Estimated by a model fitted to DFT

Within ML-predicted HSE06, Se substituting for C paired with an O interstitial in 4H-SiC (remark: shallow levels aren't counted) is found to have a transition level above valence band (+2/0) of 1.42 eV.
Within ML-estimated HSE06, F at a site normally held by O with Nb substituting for Hf as its nearest neighbour in monoclinic HfO2 (remark: shallow levels aren't counted) is found to have a ε(+2/+1) referenced to the valence band edge of 3.39 eV.
Zr on W's site next to interstitial O in bulk 2H-WSe2 was studied in ML-HSE06 (remark: shallow levels aren't counted), where its position of the 0/-1 level above the VBM equals 0.36 eV.
A complex of one Li atom in an interstitial position and substitutional F on the O site at nearest-neighbour separation in α-quartz SiO2 was studied in ML-estimated HSE06 (remark: shallow levels aren't counted), where its (+2/0) level measured from the valence band maximum equals 3.75 eV.
Zirconium in place of one gallium atom next to a F_i interstitial in wurtzite GaN [P63mc] was studied in surrogate HSE06 (remark: shallow levels aren't counted), where its transition level above valence band (+1/0) equals 0.24 eV.
Sn on Al's site next to Sr on Al's site in rhombohedral LaAlO3 was studied in estimated HSE06 (remark: shallow levels aren't counted), where its +2/+1 ionization level above the VBM equals 0.53 eV.
Within ML-predicted HSE06, substitutional Ca on the Ga sublattice next to Te replacing an O atom in beta-Ga2O3 [C2/m] (remark: shallow levels aren't counted) is found to have a +3/+1 thermodynamic level (from VBM) of 1.34 eV.
A vacancy of Si next to interstitial K in diamond cubic Si [Fd-3m] was studied in ML-estimated HSE06 (remark: shallow levels aren't counted), where its energy of the 0/-1 transition above the valence band top equals 0.69 eV.
Within ML-predicted HSE06, the Cl interstitial in the first coordination shell of substitutional Cd on the Sn site in rutile SnO2 (remark: shallow levels aren't counted) is found to have a (+2/+1) level measured from the valence band maximum of 0.02 eV.
Mn on Al's site next to interstitial Co in wurtzite AlN was studied in estimated HSE06 (remark: shallow levels aren't counted), where its transition level for +3/+2 relative to the VBM equals 0.23 eV.
The As_O-Mg_Al pair in α-Al2O3 was studied in surrogate HSE06 (remark: shallow levels aren't counted), where its transition level above valence band (+6/+5) equals 0.06 eV.
A complex of I on the O site and a W atom occupying an In site in crystalline InGaZnO4, with Ga and Zn ordered in rows was studied in estimated HSE06 (remark: shallow levels aren't counted), where its +2/+1 charge-state transition energy above the VBM equals 2.91 eV.
The first-neighbour pair formed by substitutional Ga on the Zr site and Te occupying one O site in HfZrO4 [Pc] (an ordered alloy) was studied in ML-HSE06 (remark: shallow levels aren't counted), where its transition level above valence band (+5/+3) equals 1.1 eV.
Sn on B's site next to interstitial C in bulk hexagonal BN was studied in ML-predicted HSE06 (remark: shallow levels aren't counted), where its transition level above valence band (+2/+1) equals 0.46 eV.
Within surrogate HSE06, the B_Si-Ta_Hf complex in HfSiO4 [I41/amd] (remark: shallow levels aren't counted) is found to have an energy of the -1/-2 transition above the valence band top of 6.18 eV.
Within surrogate HSE06, the nearest-neighbour configuration of a single Br atom replacing O and Te occupying one O site in rock-salt MgO (remark: shallow levels aren't counted) is found to have a +3/+2 charge-state transition energy above the VBM of 1.05 eV.